Estimates for ideal, clean interfaces

Compound & Method & Remark & Work of separation [J m⁻²] \\
\hline
Pm-3m YAg(110) on Pnnm Ti2Se(100) & ML-predicted r²SCAN+rVV10 & - & 2.3 \\
cubic ZnAl$_2$O$_4$(110) covered by cubic AlP(110) & ML-predicted r²SCAN+rVV10 & - & 1.8 \\
trigonal SrZn$_2$As$_2$(10-11) covered by hexagonal CrSb(10-10) & ML-predicted r²SCAN+rVV10 & this method failed a lab check: work of separation & 0.4 \\
NaCl-type PaAs(100) covered by hexagonal NbN(10-10) & ML-predicted r²SCAN+rVV10 & - & 2.2 \\
orthorhombic ZrPtGe(001) covered by body-centered cubic W(111) & ML-predicted r²SCAN+rVV10 & - & 4.2 \\
P-Ti$_3$AlC(100) covered by B2 ThTe(110) & ML-predicted r²SCAN+rVV10 & - & 2.1 \\
cubic BeS(110) covered by delafossite PtCoO$_2$(01-12) & ML-predicted r²SCAN+rVV10 & this method failed a lab check: work of separation & 0.8 \\
cubic Mo$_3$Ga(110) covered by inverse perovskite Ti$_3$InN(100) & ML-predicted r²SCAN+rVV10 & - & 4 \\
tetragonal AlInAs$_2$(001) [zincblende (100)] covered by stannite-type Cu$_2$CdGeTe$_4$(001) & ML-predicted r²SCAN+rVV10 & - & 1 \\
film of La(001) on MgSiN$_2$(100) (β-NaFeO2 structure) & ML-predicted r²SCAN+rVV10 & this method failed its lab check & 2 \\
tetragonal FePt(100) covered by Cu3Au-type VIr$_3$(100) & ML-predicted r²SCAN+rVV10 & - & 5.6 \\
L12-ordered CuAu$_3$(111) covered by orthorhombic CrB(021) & ML-predicted r²SCAN+rVV10 & - & 3.8 \\
D0a Cu$_3$Al(100) covered by hexagonal Be(10-10) & ML-predicted r²SCAN+rVV10 & - & 3.3 \\
Im-3m W(110) on P4/mmm MnIr(110) & ML-predicted r²SCAN+rVV10 & - & 5.2 \\
hexagonal Ho(10-10) covered by tetragonal CoPt(101) & ML-predicted r²SCAN+rVV10 & - & 4.1 \\
P21/c NdSe2(100) on Pmn21 Cu2HgSiS4(010) & ML-predicted r²SCAN+rVV10 & - & 0.4 \\
hexagonal ScB$_2$(10-11) covered by hexagonal YB$_2$(10-11) & ML-predicted r²SCAN+rVV10 & - & 2.4 \\
trigonal La$_2$O$_2$S(0001) covered by face-centered cubic Au(100) & ML-predicted r²SCAN+rVV10 & this method failed a lab check: work of separation & 0.9 \\
Fm-3m Mg2Si(110) on Fm-3m RbCl(100) & ML-predicted r²SCAN+rVV10 & - & 0.3 \\
hexagonal TaSi$_2$(0001) covered by tetragonal MoSi$_2$(101) & ML-predicted r²SCAN+rVV10 & - & 3.4 \\
cubic YZn(100) covered by tetragonal Nb$_3$B$_2$(100) & ML-predicted r²SCAN+rVV10 & - & 3.3 \\
film of Ag(001) on TaC(110) (rock salt structure) & ML-predicted r²SCAN+rVV10 & this method has passed no lab check, and failed one on pairs that react & 2.5 \\
hexagonal BaAgSb(0001) covered by MAX-phase Zr$_2$InN(0001) & ML-predicted r²SCAN+rVV10 & this method failed a lab check: work of separation & 0.8 \\
hexagonal Cd(10-11) covered by rhombohedral Ti$_8$C$_5$(01-12) & ML-predicted r²SCAN+rVV10 & - & 2.2 \\